crystal & symmetry & theory & result \\
\hline
cubic Li₂ZnTi₃O₈ & P2₁3 & ML-DFT-r2SCAN & formation energy -2.87 eV/atom \\
monoclinic Zn₄Si₄Ag₈Te₁₂Se₃S & Cm & ML-r2SCANh & static dielectric constant 10.5 \\